A fitted model's guesses for known or invented materials (not simulated directly):

| crystal | symmetry | functional | R(650 nm) [%] |
|---|---|---|---|
| Zr2SbN | No. 166 | ML-DFT (r2SCAN) | 57.0 |
| scandium palladium zinc germanide Sc2PdZn3Ge4 | No. 115 | ML-DFT (r2SCAN) | 61.5 |
| TiTeAl2 | P4/mmm | ML-DFT (r2SCAN) | 49.5 |
| LaNiZn6 | P4/mmm | ML-DFT (r2SCAN) | 65.8 |